Machine-learning estimates, not calculations

Cu migration by the vacancy mechanism in TiN in Fm-3m (rock-salt, on N's site, paired with a vacancy of N) was studied in ML-estimated DFT (r2SCAN), where its migration barrier equals 3.31 eV. The Se-Cd pair (Se_N–Cd_Ga) in wurtzite GaN in P6_3mc was studied in ML-predicted hybrid DFT (HSE06) (remark: shallow levels aren't counted), where its Ec − ε(+/0) equals 3.05 eV. Within estimated hybrid DFT (HSE06), interstitial Ba diffusion in polar orthorhombic HfO2 (q = +2) is found to have a migration barrier of 1.94 eV. Interstitial Na next to interstitial Ni in diamond cubic Si in Fd-3m was studied in ML-estimated hybrid DFT (HSE06), where its binding energy of the complex (energy cost of separating the pair) for Fermi energy at the conduction band edge equals 0.06 eV. The Mn-Mg pair (Mn_i–Mg_Ga) in β-Ga2O3 was studied in ML-estimated hybrid DFT (HSE06), where its binding energy of the complex (energy cost of separating the pair) for Mg_Ga′ + Mn_i• -> (Mg_Ga-Mn_i)× equals 0.67 eV. Within surrogate hybrid DFT (HSE06), the Te-B pair (Te_C–B_Si) in 4H-SiC is found to have a binding energy of the complex (energy cost of separating the pair) for neutral defects of 4.01 eV. Within ML-estimated hybrid DFT (HSE06), the W-C pair (W_Zr–C_Zr) in monoclinic ZrO2 in P2_1/c is found to have a binding energy of the complex (energy cost of separating the pair) for neutral defects of 0.53 eV. Si on In's site next to Ti on In's site in bixbyite In2O3 in Ia-3 was studied in ML-predicted hybrid DFT (HSE06), where its binding energy of the complex (energy cost of separating the pair) for neutral defects equals -0.03 eV. The Ga-Cl pair (Ga_La–Cl_O) in hexagonal La2O3 was studied in ML-estimated hybrid DFT (HSE06), where its binding energy of the complex (energy cost of separating the pair) for Cl_O• + Ga_La′′ -> (Cl_O-Ga_La)′ equals 1.18 eV. A vacancy of B next to interstitial Cl in h-BN in P63/mmc was studied in ML-predicted hybrid DFT (HSE06), where its binding energy of the complex (energy cost of separating the pair) for Fermi energy at the conduction band edge equals 2.51 eV. The vacancy-W pair (Va_Zr–W_Hf) in ZrHfO4 in Pc (ordered alloy structure) was studied in ML-estimated hybrid DFT (HSE06), where its binding energy of the complex (energy cost of separating the pair) for W_Hf′′′ + Va_Zr′′′′ -> (W_Hf-Va_Zr)′′′′′′′ equals -1.18 eV. Fe on Al's site next to Sc on Al's site in α-Al2O3 in R-3c was studied in ML-estimated hybrid DFT (HSE06), where its binding energy of the complex (energy cost of separating the pair) for Fermi energy at the conduction band edge equals 0.26 eV.